Rough figures, taken from calculations and perturbed at random

approximate HSE run on ferroelectric orthorhombic hafnia, hydrogen–yttrium complex (H(i)–Y(Hf)) finished: binding energy of the complex (positive = bound) for neutral pair from neutral constituents = 5.04 eV